{"compound": "(110)-oriented tetragonal Sr2GeN2 surface", "space_group": "#135", "method": "ML-r²SCAN", "work function [eV]": 2.7}
{"compound": "(110)-oriented tetragonal GaSb2Te surface", "space_group": "#123", "method": "ML-LDA", "work function [eV]": 4.5}
{"compound": "(312)-oriented tetragonal Zr5FeSb2 surface", "space_group": "#140", "method": "ML-r²SCAN", "work function [eV]": 3.7}
{"compound": "(100)-oriented monoclinic Nb2SbSe2 surface", "space_group": "#11", "method": "ML-r²SCAN", "work function [eV]": 4.8}
{"compound": "(001)-oriented tetragonal Zr5Au4Al surface", "space_group": "#123", "method": "ML-r²SCAN", "work function [eV]": 4.4}
{"compound": "(112)-oriented tetragonal TlAg4S3 surface", "space_group": "#123", "method": "ML-r²SCAN", "work function [eV]": 5.2}
{"compound": "(130)-oriented orthorhombic CoV4O6 surface", "space_group": "#63", "method": "ML-r²SCAN", "work function [eV]": 2.9}
{"compound": "Mg4Ni2H3Rh3", "space_group": "P4/mmm", "system": "(112) surface", "method": "ML-r²SCAN", "work function [eV]": 4.0}